amorphous Zn oxynitride with 10% N by an ML model of a learned potential -> volumetric mass density 4.2 g/cm^3